According to ML-DFT-r2SCAN, a neutral vacancy on the Mn sublattice (V_Mn) in MnPd9Sb2 [P4/mmm, tetragonal] (Mn-rich conditions) has a formation enthalpy of 2.03 eV. According to ML-r2SCAN+U, Cr/Tm site exchange in Sr3TmCrO6 [R-3c, rhombohedral] (charge: 0) has a close anti-site pair energy of 2.23 eV. According to ML-DFT-r2SCAN, Hf2TiWN4 [P-6] has a predicted band gap of 0.00 eV. According to ML-DFT-r2SCAN, Ag2Zn(SCN)4 [C2/c, monoclinic] (remark: without LO-TO splitting) has a top zone-centre optical mode of 2173 1/cm. According to ML-DFT-r2SCAN, Rb2PaTaO6 [P4mm] (remark: without LO-TO splitting) has a top zone-centre optical mode of 803 1/cm. According to ML-DFT-r2SCAN, Mo3V on amorphous ZrO2 (remark: a learned potential made the glass; this method failed a lab check) has an EWF of 3.99 eV. According to ML-r2SCAN+rVV10, the (10-12) surface of Ra2Ba4Au3Mn3 [P-3m1] has a surface energy per unit area of 0.48 J m⁻². At the ML-r2SCAN with hybrid band edges level, a film of a-Si2Y2O7 on InGaP2 (remark: a learned potential made the glass; this method failed a lab check) shows a ΔEc (Si2Y2O7 relative to InGaP2) of 2.66 eV.